Estimates, from a fitted model

# ML-estimated Debye temperature [kelvins]
Sr₂CuTe₀.₆₄W₀.₃₆O₆: 398
Re3Ge6.17Ga0.83: 422
PtSiCo₃: 356
Al₀.₉₂NiCu₀.₀₈ (Pm-3m, no. 221): 486
PrCu₄Co₀.₉Pd₀.₁: 284
Y(GaPd)₂: 215
Na₂.₃₃Ag₀.₆₇N: 301
Sr2MgMn2As2O2: 281
Si₄Co₂Se: 472
Hf₃InCAu: 265
YRu₃Ge₂ (P6₃/m, no. 176): 389
Rh₀.₇Ir₀.₃Te₂: 236
Ca₃Si₄Ni₄: 401
CaNaSb (P4/nmm, no. 129): 264
NdGe₄Ir₆: 294
LuAl₂Pd: 331
SrSe2As2: 211
YbGa₂Pt: 225
MgPd2Bi: 167
Ba₀.₈₉Ir₁.₆Rh₂.₄P₁₂: 438
BaBiIrO₆ (P-31c, no. 163): 247
Nb0.928Al0.072: 275
YCo₀.₉Pd₄.₁: 301
KAl₀.₉₉Zn₀.₀₁Si: 342
CaNi (Pnma, no. 62): 274
Ca₂BeSb₂: 274
SrISi₃: 269
TlAs₂: 152
Ca₂LuOs₅: 241
Bi₂SnPt: 153
ScPPt (P-6m2, no. 187): 326
B₂Cr₃Y: 604